The (101) surface plane of YMn4C3 (Pm) was studied in ML-RPBE, where its adsorption energy of atomic hydrogen at the GGA-RPBE level equals -0.73 eV. The (100) surface plane of Ni2IO6 (Pnnm) was studied in ML-DFT-r2SCAN, where its meta-GGA (r2SCAN) adsorption energy for *S equals 0.22 eV. The (0001) surface plane of Dy2Ir3Ga (R-3m) was studied in ML-RPBE, where its adsorption energy of atomic nitrogen at the GGA-RPBE level equals -0.85 eV. Within ML-RPBE, the (100) surface plane of AlRh2S4 (C2/m) is found to have an adsorption energy of atomic oxygen at the GGA-RPBE level of 0.74 eV. Within ML-RPBE, the (10-14) surface of Y2Rh3Cu (R-3m) is found to have a ΔE_CH3* (RPBE) of 0.36 eV. Within ML-RPBE, the (001) surface plane of Mg2HfIn (P4/mmm) is found to have an adsorption energy of atomic carbon at the GGA-RPBE level of 1.44 eV. The (110) surface plane of Mg2IrAu (I4/mmm) was studied in ML-RPBE, where its adsorption energy of atomic oxygen at the GGA-RPBE level equals -0.11 eV. Within an ML model of the study of adsorption in HSE06 (starting from r²SCAN's structures), the (331) surface plane of Sr2NiTeO6 (Fm-3m) is found to have a H adsorption energy (HSE06) of -0.62 eV. Within ML-RPBE, the (11-21) surface plane of MoSi2 (P6222) is found to have an adsorption energy of atomic oxygen at the GGA-RPBE level of -0.82 eV. Within an ML model of the study of adsorption in HSE06 (starting from r²SCAN's structures), the (110) surface plane of Fe3ScO6 (Cmc21) is found to have a F adsorption energy (HSE06) of 0.79 eV. The (01-12) surface plane of YCaO2 (R-3m) was studied in ML-DFT-r2SCAN, where its meta-GGA (r2SCAN) adsorption energy for *H equals -0.88 eV. The (100) surface plane of La4CuSb3 (Pmm2) was studied in an ML model of the study of adsorption in HSE06 (starting from r²SCAN's structures), where its H adsorption energy (HSE06) equals -0.83 eV.